Estimates for ideal, clean interfaces

Compound & Method & Remark & Work of separation [J/m²] \\
\hline
Fm$\bar{3}$m PtIn$_{2}$ (110) grown on Cmcm Hf$_{3}$AlN (010) & surrogate r²SCAN+rVV10 & - & 3.4 \\
Fm$\bar{3}$m AcH$_{2}$ (110) grown on Fm$\bar{3}$m VN (100) & surrogate r²SCAN+rVV10 & - & 1.4 \\
Fd-3m PrMg2(110) on I-42d CuInTe2(110) & surrogate r²SCAN+rVV10 & this method failed a lab check: work of separation & 1.9 \\
Pnma TiB (101) grown on P6$_{3}$/mmc VP (10$\bar{1}$0) & surrogate r²SCAN+rVV10 & - & 3.5 \\
Fm$\bar{3}$m PrH$_{2}$ (111) grown on P2$_{1}$/c HfO$_{2}$ (10$\bar{1}$) & surrogate r²SCAN+rVV10 & this method failed a lab check: work of separation & 1.4 \\
I4/mmm TaNi$_{2}$ (001) grown on P6$_{3}$/mmc WS$_{2}$ (0001) & surrogate r²SCAN+rVV10 & this method failed a lab check: work of separation & 1.4 \\
P6$_{4}$22 TaSi$_{2}$ (0001) grown on Pnma BiF$_{3}$ (101) & surrogate r²SCAN+rVV10 & this method failed a lab check: work of separation & 1.3 \\
HfN (110) with an Ir (111) overlayer & surrogate r²SCAN+rVV10 & this method has passed no lab check, and failed one on pairs that react & 4.3 \\
Cmce Ga (111) grown on P$\bar{6}$m2 NbN (10$\bar{1}$2) & surrogate r²SCAN+rVV10 & - & 3.3 \\
Fm$\bar{3}$m PtSn$_{2}$ (111) grown on Fm$\bar{3}$m ScB$_{12}$ (111) & surrogate r²SCAN+rVV10 & - & 1.8 \\
C2/m TaAs2(20-1) on Fm-3m TbN(100) & surrogate r²SCAN+rVV10 & this method failed a lab check: work of separation & 1.3 \\
P$\bar{3}$1c Ti$_{6}$O (0001) grown on P$\bar{6}$m2 MoC (11$\bar{2}$0) & surrogate r²SCAN+rVV10 & - & 6 \\
Pm$\bar{3}$n V$_{3}$Sb (111) grown on P4$_{2}$/mnm TaO$_{2}$ (110) & surrogate r²SCAN+rVV10 & - & 2.9 \\
P4$_{2}$/n Ag$_{4}$SiO$_{4}$ (101) grown on P$\bar{4}$2$_{1}$m BaSe$_{3}$ (101) & surrogate r²SCAN+rVV10 & - & 1.3 \\
Pm-3m Ti3InN(100) on Cmcm ZrGe2(010) & surrogate r²SCAN+rVV10 & - & 3.3 \\
Cmcm TaB (111) grown on I4/mcm BaTe$_{2}$ (101) & surrogate r²SCAN+rVV10 & this method failed a lab check: work of separation & 1.8 \\
P-4m2 InGaAs2(100) [zincblende (110)] on Imma NiFe2O4(100) [spinel (110)] & surrogate r²SCAN+rVV10 & - & 1.5 \\
P4/mmm FePt (001) grown on Pnma Ru$_{2}$Si (001) & surrogate r²SCAN+rVV10 & - & 4.4 \\
Pnma LaGaO3(001) on Fm-3m NaCl(110) & surrogate r²SCAN+rVV10 & - & 0.8 \\
Fm$\bar{3}$m Ni (111) grown on Cmcm BaPd (111) & surrogate r²SCAN+rVV10 & - & 2.3 \\
Fm$\bar{3}$m La (110) grown on Pca2$_{1}$ HfO$_{2}$ (110) & surrogate r²SCAN+rVV10 & this method failed a lab check: work of separation & 2.4 \\
Pbcn W$_{2}$C (010) grown on I4/m Nb$_{5}$Se$_{4}$ (110) & surrogate r²SCAN+rVV10 & - & 2.8 \\
P$\bar{6}$2m TaN (11$\bar{2}$0) grown on Pm$\bar{3}$m NbRh$_{3}$ (100) & surrogate r²SCAN+rVV10 & - & 3.7 \\
Fm-3m NbN(100) on Pnma AlO2H(100) & surrogate r²SCAN+rVV10 & this method failed a lab check: work of separation & 0.6 \\